formula, symmetry, method, bulk resistivity at room temperature [μΩ·cm]
yttrium palladium silicide YPd₂Si, Pnma, ML-DFT (r2SCAN), 66
vanadium carbide V₄C₃, R3m, ML-PBEsol + spin-orbit coupling, 69
Ti-La compound TiLa₄, P4/mcc, ML-PBEsol + spin-orbit coupling, 130
CsCl-type PdY, -, ML-DFT (r2SCAN), 11.8
Sc3Co3CuNi8W, R3m, ML-DFT-PBEsol, 53
Pr-Mg-Hg compound PrMg₅Hg₂, Immm, ML-DFT (r2SCAN), 15.0
copper iridium antimonide CuIrSb, F4̄3m, ML-DFT-PBEsol, 14.2
Pd₄SbTe, R3̄m, ML-DFT (r2SCAN), 22.8
Co-Ga compound Co₄Ga₅, I4/mmm, ML-DFT-PBEsol, 14.7
Ca-Cu compound CaCu₅, P6/mmm, ML-DFT (r2SCAN), 5.8
Pt2Mg3, P-3m1, ML-PBEsol + spin-orbit coupling, 8.7
Bi₂Zr₈Hf₄BaSe₂₄, P2₁/c, ML-DFT (r2SCAN), 157
Sr-Au-Ga compound Sr₂Au₃Ga₅, P4₂/mcm, ML-DFT (r2SCAN), 29.8
gadolinium hafnium boride Gd₅Hf₁₀B₆, Cm, ML-DFT (r2SCAN), 129
W2FeRh3, P2/c, ML-DFT (r2SCAN), 31.4
Sn₁₀Co₃LuY₁₆P₄, P4/m, ML-DFT-PBEsol, 100